# Predictions of a model fitted to DFT for known or invented materials

Q: What does ML-DFT (r2SCAN) give for the barium lead ytterbium oxide Ba2PbYbO6 in P-1, #2?
A: The bulk over shear modulus is 2.43.

Task: estimate the ML-DFT (r2SCAN) result for Ti14In9Si2Sn3Sb7 in R3m, #160.
Answer: bulk over shear modulus 1.78

Q: What does ML-r2SCAN+U give for the sodium terbium molybdenum oxide Na3TbMo2O6 in P-1, #2?
A: The bulk over shear modulus is 1.74.

Task: estimate the ML-DFT (r2SCAN) result for Sm6TaZnPd in I212121.
Answer: bulk over shear modulus 2.63